Estimated by a model fitted to DFT

[ML-r2SCAN+rVV10] PdAs2(100) with a TmAu(110) overlayer: work of separation (WoS) = 2.4 J m⁻²
[ML-r2SCAN+rVV10] ZrSiSe(001) with a NdS(100) overlayer: work of separation (WoS) = 0.7 J m⁻²
[ML-r2SCAN+rVV10] BaCu2S2(100) with a CoPt(100) overlayer (remark: this method failed a lab check: work of separation): work of separation (WoS) = 2.7 J m⁻²
[ML-r2SCAN+rVV10] Sr2TiO4(001) with a NdOBr(001) overlayer: work of separation (WoS) = 0.3 J m⁻²
[ML-r2SCAN+rVV10] VN(100) with a Pt2Si(112) overlayer: work of separation (WoS) = 1.6 J m⁻²
[ML-r2SCAN+rVV10] Cmcm SrSn(001) on Pm-3m MgAu(110): work of separation (WoS) = 1.3 J m⁻²
[ML-r2SCAN+rVV10] SiC(111)A [F-43m] with an Ir(111) overlayer (remark: this method failed a lab check: work of separation): work of separation (WoS) = 5.1 J m⁻²
[ML-r2SCAN+rVV10] GaP(100) with a Ba3P4(110) overlayer: work of separation (WoS) = 0.8 J m⁻²